Machine-learning estimates for known or invented materials

When the BaSn<sub>0.75</sub>Hf<sub>0.25</sub>O<sub>3</sub>/PbTi<sub>0.75</sub>Zr<sub>0.25</sub>O<sub>3</sub> heterojunction on PrScO<sub>3</sub>(001) is calculated with an ML model of a dielectric-dependent hybrid + spin-orbit coupling (remark: this method failed a lab check), the E<sub>v</sub>(BaHf<sub>0.25</sub>Sn<sub>0.75</sub>O<sub>3</sub>) - E<sub>v</sub>(PbZr<sub>0.25</sub>Ti<sub>0.75</sub>O<sub>3</sub>) is -1.51 eV.
When BO<sub>3</sub>Rh (R-3c) is calculated with ML-HSE, the estimated energy band gap is 3.11 eV.
We ran ML-r²SCAN on AlC<sub>2</sub>Mg<sub>2</sub> (P-3m1) and found that its formation energy from the elements is 0.14 eV atom⁻¹.
When CoNiSc (I-4m2) is calculated with ML-r²SCAN, the plasma energy is 3.12 eV.
When AsIr<sub>2</sub> (Fm-3m) is calculated with ML-r²SCAN, the estimated energy band gap is 0.00 eV.
When Ba<sub>16</sub>Bi<sub>7</sub>Ca<sub>2</sub>Sb<sub>4</sub> (P-6m2) is calculated with ML-r2SCAN+rVV10, the bulk modulus B<sub>0</sub> is 27.1 GPa.
When a (1 0 3)-oriented Al<sub>4</sub>PdZn surface (P4/mmm) is calculated with ML-r²SCAN, the WF is 4.39 eV.
When SiO<sub>2</sub>/HfO<sub>2</sub> (amorphous, oxide dipole layer with Sc/Li = 75/25) is calculated with ML-r²SCAN (remark: a learned potential made the glass; this method failed a lab check; the HfO2 is largely crystalline), the ΔV<sub>T</sub> is -0.406 V.